Q: What does ML-r2SCAN give for intermetallic YbCuAl2 (#166)?
A: The minimum unscreened ħω_p over polarizations is 3.19 eV.

Q: What does ML-r2SCAN+rVV10 give for Sr2Au2BiAs (strontium gold bismuth arsenide) (#187)?
A: The reflectivity (550 nm) is 51.4 %.

Q: What does ML-r2SCAN+rVV10 with HSE06 band edges give for Si(Cd) in Ag2CdSiTe4 (#121) (growth conditions giving the lowest defect formation energy) (remark: further charges may be stable)?
A: The ΔEf(q = +2) with the Fermi energy at the VBM is 0.76 eV.

Q: What does ML-r2SCAN+U shifted to the HSE06 gap give for MoO6SbSr (#149)?
A: The birefringence Δn at 589 nm is 0.246.

Q: What does ML-r2SCAN give for Ge2LiN2Sr2 (#11)?
A: The real permittivity ε′ at 633 nm is 6.9.

Q: What does ML-r2SCAN give for Ra4HfCr7N12 (radium hafnium chromium nitride) (#162)?
A: The elastic modulus (E) is 149 GPa.

Task: estimate the ML-r2SCAN+rVV10 result for SrS(100) covered by Nb5Ge3(110).
Answer: shortest film–substrate distance 2.58 Å

Q: What does ML-r2SCAN+U give for MgNi3O4 (magnesium nickel oxide) (#186)?
A: The saturation magnetic polarisation Js is 0.004 T.

Q: What does ML-r2SCAN+U shifted to the HSE06 gap give for BiNiAl3O7 (bismuth nickel aluminum oxide) (#39)?
A: The Abbe number is 31.9.

Q: What does ML-r2SCAN+rVV10 shifted to the HSE06 gap give for Sr3Ge2Se2S3 (Fm-3m)?
A: The direct absorption edge (α = 10 μm⁻¹) is 2.15 eV.

Task: estimate the ML-r2SCAN+rVV10 result for intermetallic La2KBi (#166).
Answer: mean interband ε″ (800–2500 nm) 19.5

Q: What does ML-r2SCAN give for BaNd4NiO8 (barium neodymium nickel oxide) (#2)?
A: The average elastic wave velocity vm is 3.19 km/s.

Q: What does ML-r2SCAN+rVV10 give for Sr3SiO5(110) covered by hexagonal GaN(10-10)?
A: The potential step due to the interface dipole is 2.20 eV.

Task: estimate the ML-r2SCAN+rVV10 with HSE06 band edges result for H(i) in ordered Mg0.5Hg0.5Se (#115) (growth conditions giving the lowest defect formation energy) (remark: further charges may be stable).
Answer: ΔEf(q = -1) with the Fermi energy at the VBM 3.46 eV

Task: estimate the ML-r2SCAN result for Co3S7Sc4Se2 (#216).
Answer: mean atomic volume 20.9 Å³/atom

Q: What does ML-r2SCAN+U give for CaFeSi2O6 (P3) (at 300 K)?
A: The coherence contribution to lattice thermal conductivity in percent is 12.1.

Q: What does ML-HSE06 give for SrLa2O4 (strontium lanthanum oxide) (#62)?
A: The estimated Eg (direct) is 4.77 eV.

Q: What does ML-HSE06 give for LuYGa2O6 (lutetium yttrium gallium oxide) (#26)?
A: The sub-bandgap reflectance is 0.110.

Task: estimate the ML-r2SCAN result for Ge2I20In5Li (#8).
Answer: r2SCAN Eg w/o SOC 2.08 eV

Q: What does ML-r2SCAN+rVV10 with HSE06 band edges give for Ge(110) with an YF3(101) overlayer?
A: The CBM of YF3 relative to Ge is 3.23 eV.

Task: estimate the ML-r2SCAN+U result for AsCoNbO6 (#163).
Answer: volume dependence of the magnetic moment, ∂ln m/∂ln V 0.02

Q: What does ML-HSE06 give for Ca vacancy in Ca3BiO (Pm-3m) (remark: further charges may be stable)?
A: The E_CBM - E(0/-1) is 0.79 eV.

Q: What does ML-r2SCAN+rVV10 give for the (100) facet of Ir2O5Se (#39)?
A: The half the trace of the surface stress tensor (tensile positive) is 0.75 N/m.

Task: estimate the ML-r2SCAN and r2SCAN+rVV10 result for CsMg5Cl11 (cesium magnesium chloride) (#12).
Answer: refractive index (RI) 1.621